Surrogate-model predictions

When P63/mmc Lu(10-10) on P63/mmc Ti(0001) is calculated with estimated r2SCAN+rVV10, the work of separation is 3.36 J/m2.
When a platinum diselenide (0001) (P-3m1)/Zr2Se(010) (Pnnm) stack is calculated with estimated r2SCAN+rVV10, the work of separation is 2.18 J/m2.
When a magnesium germanide (110) (Fm-3m)/CdZnTe2(100) (P-4m2) [zincblende (110)] stack is calculated with estimated r2SCAN+rVV10, the work of separation is 1.28 J/m2.
When a niobium monoboride (010) (Cmcm)/zirconium disulfide (0001) (P-3m1) stack is calculated with estimated r2SCAN+rVV10 (remark: this method failed a lab check: work of separation), the work of separation is 2.4 J/m2.
We ran estimated r2SCAN+rVV10 on C2/c Cu6Sn5(100) on F-43m CdS(110) (remark: this method failed a lab check: work of separation) and found that its work of separation is 0.92 J/m2.
We ran estimated r2SCAN+rVV10 on a Ba3SnO(110) (Pm-3m)/copper cadmium tin sulfide (001) (I-42m) stack (remark: this method failed a lab check: work of separation) and found that its work of separation is 1.11 J/m2.
We ran estimated r2SCAN+rVV10 on a NiMnSb(110) (F-43m)/FeAl3Si2(001) (Pbcn) stack and found that its work of separation is 2.38 J/m2.
We ran estimated r2SCAN+rVV10 on a zirconium silicon sulfide (001) (P4/nmm)/copper(110) (Fm-3m) stack and found that its work of separation is 1.48 J/m2.
When a nickel monoboride (111) (Cmcm)/cobalt aluminide (110) (Pm-3m) stack is calculated with estimated r2SCAN+rVV10, the work of separation is 4.06 J/m2.
We ran estimated r2SCAN+rVV10 on Pnma SrHfO3(010) on Pnma CsPbBr3(010) and found that its work of separation is 0.98 J/m2.
When an aluminum phosphide (110) (F-43m)/silver gallium sulfide (101) (I-42d) stack is calculated with estimated r2SCAN+rVV10, the work of separation is 0.9 J/m2.
We ran estimated r2SCAN+rVV10 on a zinc orthostannate (001) (Imma) [spinel (100)]/indium phosphide (110) (F-43m) stack and found that its work of separation is 1.3 J/m2.
When a Ca4As2O(001) (I4/mmm)/BaAu2P4(001) (Fddd) stack is calculated with estimated r2SCAN+rVV10, the work of separation is 1.01 J/m2.
When an YCo5(10-10) (P6/mmm)/nickel carbide (11-23) (R-3c) stack is calculated with estimated r2SCAN+rVV10, the work of separation is 4.11 J/m2.
When a scandium diboride (11-20) (P6/mmm)/sodium azide (01-12) (R-3m) stack is calculated with estimated r2SCAN+rVV10 (remark: this method failed a lab check: work of separation), the work of separation is 1.24 J/m2.
When calcium(001)/layered boron nitride-structured boron nitride (0001) is calculated with estimated r2SCAN+rVV10 (remark: this method failed its lab check), the work of separation is 0.21 J/m2.
When Cmcm DyCl3(001) on Pnma CaSnO3(010) is calculated with estimated r2SCAN+rVV10, the work of separation is 0.37 J/m2.
We ran estimated r2SCAN+rVV10 on a calcium oxide (100) (Fm-3m)/strontium molybdate (001) (I4_1/a) stack and found that its work of separation is 0.51 J/m2.
We ran estimated r2SCAN+rVV10 on a gold(110) (Fm-3m)/lead titanate (110) (Pm-3m) stack (remark: this method failed a lab check: work of separation) and found that its work of separation is 0.83 J/m2.
When a tungsten disulfide (0001) (P6_3/mmc)/magnesium antimonide (0001) (P-3m1) stack is calculated with estimated r2SCAN+rVV10, the work of separation is 0.48 J/m2.
We ran estimated r2SCAN+rVV10 on Pnnm CuSe2(010) on R-3m B6P(10-11) (remark: this method failed a lab check: work of separation) and found that its work of separation is 2.59 J/m2.
When a chromium dioxide (101) (P4_2/mnm)/BaPdS2(110) (Cmcm) stack is calculated with estimated r2SCAN+rVV10 (remark: this method failed a lab check: work of separation), the work of separation is 0.91 J/m2.
We ran estimated r2SCAN+rVV10 on CuZn(110)/titanium monoboride (210) (remark: this method has passed no lab check, and failed one on pairs that react) and found that its work of separation is 3.37 J/m2.
When AgMg(110) on TaN-ended TaN(10−11) (tungsten carbide structure) is calculated with estimated r2SCAN+rVV10 (remark: this method has passed no lab check, and failed one on pairs that react), the work of separation is 2.39 J/m2.
When a trimolybdenum silicide (100) (Pm-3n)/NbIr(110) (P4/mmm) stack is calculated with estimated r2SCAN+rVV10, the work of separation is 4.91 J/m2.
We ran estimated r2SCAN+rVV10 on a Ti3Se4(10-10) (P6_3/m)/Sr3SiO(100) (Pnma) stack (remark: this method failed a lab check: work of separation) and found that its work of separation is 1.26 J/m2.
When P63/mmc Tl(10-10) on Pnma GeS(100) is calculated with estimated r2SCAN+rVV10 (remark: this method failed a lab check: work of separation), the work of separation is 0.48 J/m2.
When P63/mmc TiSe(10-10) on Im-3m Cr(100) is calculated with estimated r2SCAN+rVV10, the work of separation is 1.94 J/m2.
When a TiIr3(100) (Pm-3m)/dysprosium dihydride (111) (Fm-3m) stack is calculated with estimated r2SCAN+rVV10, the work of separation is 3.42 J/m2.
When a TaMoN(001) (P4/nmm)/platinum silicide (011) (Pnma) stack is calculated with estimated r2SCAN+rVV10, the work of separation is 1.82 J/m2.
When an yttrium monoselenide (100) (Fm-3m)/Ba2ZnN2(110) (I4/mmm) stack is calculated with estimated r2SCAN+rVV10 (remark: this method failed a lab check: work of separation), the work of separation is 1.13 J/m2.
We ran estimated r2SCAN+rVV10 on Pbcn V2C(010) on I4/mcm Ta2Ni(110) and found that its work of separation is 5.65 J/m2.